Approximate values from a learned model for known or invented materials:

Calculations on amorphous Al$_{0.86}$Ta$_{0.14}$O$_{1.64}$ with ML-r2SCAN with HSE06's shift (remark: a learned potential made the glass; this method failed a lab check) yield an estimated Tauc bandgap E$_g$ of 5.2 eV.
Calculations on amorphous Hf85Al15 oxynitride with 40% N with ML-r2SCAN with HSE06's shift (remark: a learned potential made the glass; this method failed a lab check) yield an estimated Tauc bandgap E$_g$ of 3.5 eV.
Calculations on amorphous Ba6B50Sb44 with ML-r2SCAN with HSE06's shift (remark: a learned potential made the glass; this method failed a lab check) yield an estimated Tauc bandgap E$_g$ of 1.2 eV.
Calculations on amorphous Si$_{0.47}$Al$_{0.45}$B$_{0.08}$O$_x$N$_y$ (N/(N+O) = 0.42) with ML-r2SCAN with HSE06's shift (remark: a learned potential made the glass; this method failed a lab check) yield an estimated Tauc bandgap E$_g$ of 5.2 eV.
With ML-r2SCAN with HSE06's shift, we obtain for amorphous Ta$_2$O$_5$-SiO$_2$-WO$_3$-Al$_2$O$_3$ (38.8 mol% SiO$_2$, 6.2 mol% WO$_3$ and 3.1 mol% Al$_2$O$_3$, balance Ta$_2$O$_5$) (remark: a learned potential made the glass; this method failed a lab check) an estimated Tauc bandgap E$_g$ of 4.7 eV.
Calculations on amorphous Ta$_2$O$_5$-La$_2$O$_3$-SiO$_2$ (34.7 mol% SiO$_2$ and 24.8 mol% La$_2$O$_3$, balance Ta$_2$O$_5$) with ML-r2SCAN with HSE06's shift (remark: a learned potential made the glass; this method failed a lab check) yield an estimated Tauc bandgap E$_g$ of 5.1 eV.
With ML-r2SCAN with HSE06's shift, we obtain for amorphous HfO$_2$-Al$_2$O$_3$-ZrO$_2$ (23.6 mol% ZrO$_2$ and 12.4 mol% Al$_2$O$_3$, balance HfO$_2$) (remark: a learned potential made the glass; this method failed a lab check) an estimated Tauc bandgap E$_g$ of 5.4 eV.
With ML-r2SCAN with HSE06's shift, we obtain for amorphous Hf54Si37B9 oxynitride with 35% N (remark: a learned potential made the glass; this method failed a lab check) an estimated Tauc bandgap E$_g$ of 4.0 eV.
Calculations on amorphous Ti$_{0.83}$Ta$_{0.15}$Ba$_{0.02}$O$_{2.055}$ with ML-r2SCAN with HSE06's shift (remark: a learned potential made the glass; this method failed a lab check) yield an estimated Tauc bandgap E$_g$ of 4.1 eV.
Calculations on amorphous Al$_{0.8}$P$_{0.13}$Si$_{0.07}$O$_{1.665}$ with ML-r2SCAN with HSE06's shift (remark: a learned potential made the glass; this method failed a lab check) yield an estimated Tauc bandgap E$_g$ of 6.1 eV.
With ML-r2SCAN with HSE06's shift, we obtain for amorphous Al$_{0.54}$Si$_{0.46}$O$_x$N$_y$ (N/(N+O) = 0.06) (remark: a learned potential made the glass; this method failed a lab check) an estimated Tauc bandgap E$_g$ of 6.0 eV.
With ML-r2SCAN with HSE06's shift, we obtain for amorphous Mg$_{0.51}$Si$_{0.49}$O$_x$N$_y$ (N/(N+O) = 0.2) (remark: a learned potential made the glass; this method failed a lab check) an estimated Tauc bandgap E$_g$ of 5.2 eV.
With ML-r2SCAN with HSE06's shift, we obtain for amorphous Al75Y16Si9 oxide (remark: a learned potential made the glass; this method failed a lab check) an estimated Tauc bandgap E$_g$ of 5.9 eV.
With ML-r2SCAN with HSE06's shift, we obtain for amorphous ZrO$_2$/Ta$_2$O$_5$-doped HfO$_2$ (17.8 mol% ZrO$_2$ and 4.7 mol% Ta$_2$O$_5$) (remark: a learned potential made the glass; this method failed a lab check) an estimated Tauc bandgap E$_g$ of 5.1 eV.
Calculations on amorphous Si46B42Fe12 oxide with ML-r2SCAN with HSE06's shift (remark: a learned potential made the glass; this method failed a lab check) yield an estimated Tauc bandgap E$_g$ of 5.4 eV.
Calculations on amorphous La$_{0.89}$Al$_{0.06}$Si$_{0.05}$O$_x$N$_y$ (N/(N+O) = 0.22) with ML-r2SCAN with HSE06's shift (remark: a learned potential made the glass; this method failed a lab check) yield an estimated Tauc bandgap E$_g$ of 3.2 eV.
With ML-r2SCAN with HSE06's shift, we obtain for amorphous Si$_{0.82}$In$_{0.18}$O$_{1.91}$ (remark: a learned potential made the glass; this method failed a lab check) an estimated Tauc bandgap E$_g$ of 4.8 eV.
Calculations on amorphous P$_{0.62}$Ba$_{0.35}$Al$_{0.03}$O$_x$N$_y$ (N/(N+O) = 0.15) with ML-r2SCAN with HSE06's shift (remark: a learned potential made the glass; this method failed a lab check) yield an estimated Tauc bandgap E$_g$ of 5.9 eV.
With ML-r2SCAN with HSE06's shift, we obtain for amorphous La$_{0.73}$Al$_{0.27}$O$_{1.5}$ (remark: a learned potential made the glass; this method failed a lab check) an estimated Tauc bandgap E$_g$ of 5.2 eV.
With ML-r2SCAN with HSE06's shift, we obtain for amorphous As$_{10}$Ge$_{38}$Hf$_{52}$ (remark: a learned potential made the glass; this method failed a lab check) an estimated Tauc bandgap E$_g$ of 2.5 eV.
With ML-r2SCAN with HSE06's shift, we obtain for amorphous Mg$_{0.49}$Hf$_{0.26}$Zr$_{0.25}$O$_x$N$_y$ (N/(N+O) = 0.5) (remark: a learned potential made the glass; this method failed a lab check) an estimated Tauc bandgap E$_g$ of 3.3 eV.
With ML-r2SCAN with HSE06's shift, we obtain for amorphous Si89Al11 oxynitride with 49% N (remark: a learned potential made the glass; this method failed a lab check) an estimated Tauc bandgap E$_g$ of 5.2 eV.
Calculations on amorphous Y$_2$O$_3$-SiO$_2$-ZnO-Al$_2$O$_3$ (28.6 mol% SiO$_2$, 21.1 mol% ZnO and 10.5 mol% Al$_2$O$_3$, balance Y$_2$O$_3$) with ML-r2SCAN with HSE06's shift (remark: a learned potential made the glass; this method failed a lab check) yield an estimated Tauc bandgap E$_g$ of 5.3 eV.
Calculations on amorphous Hf$_{0.8}$Zr$_{0.2}$O$_x$N$_y$ (N/(N+O) = 0.67) with ML-r2SCAN with HSE06's shift (remark: a learned potential made the glass; this method failed a lab check) yield an estimated Tauc bandgap E$_g$ of 2.9 eV.
Calculations on amorphous Si$_{0.89}$Hf$_{0.11}$O$_2$ with ML-r2SCAN with HSE06's shift (remark: a learned potential made the glass; this method failed a lab check) yield an estimated Tauc bandgap E$_g$ of 6.7 eV.
Calculations on amorphous Zr$_{0.4}$Ti$_{0.31}$Si$_{0.29}$O$_2$ with ML-r2SCAN with HSE06's shift (remark: a learned potential made the glass; this method failed a lab check) yield an estimated Tauc bandgap E$_g$ of 4.4 eV.
Calculations on amorphous Ta$_{0.81}$Hf$_{0.19}$O$_{2.405}$ with ML-r2SCAN with HSE06's shift (remark: a learned potential made the glass; this method failed a lab check) yield an estimated Tauc bandgap E$_g$ of 4.7 eV.
Calculations on amorphous Nb77Zr23 oxide with ML-r2SCAN with HSE06's shift (remark: a learned potential made the glass; this method failed a lab check) yield an estimated Tauc bandgap E$_g$ of 4.2 eV.
Calculations on amorphous Al$_2$O$_3$-SiO$_2$-CaO-B$_2$O$_3$ (35 mol% SiO$_2$, 19 mol% CaO and 4.4 mol% B$_2$O$_3$, balance Al$_2$O$_3$) with ML-r2SCAN with HSE06's shift (remark: a learned potential made the glass; this method failed a lab check) yield an estimated Tauc bandgap E$_g$ of 6.1 eV.
With ML-r2SCAN with HSE06's shift, we obtain for amorphous Zr47Al28Cr25 oxynitride with 17% N (remark: a learned potential made the glass; this method failed a lab check) an estimated Tauc bandgap E$_g$ of 3.7 eV.
With ML-r2SCAN with HSE06's shift, we obtain for amorphous MgO-Al$_2$O$_3$ (25 mol% Al$_2$O$_3$, balance MgO) (remark: a learned potential made the glass; this method failed a lab check) an estimated Tauc bandgap E$_g$ of 4.6 eV.
With ML-r2SCAN with HSE06's shift, we obtain for amorphous Si$_{0.86}$Te$_{0.14}$O$_2$ (remark: a learned potential made the glass; this method failed a lab check) an estimated Tauc bandgap E$_g$ of 4.8 eV.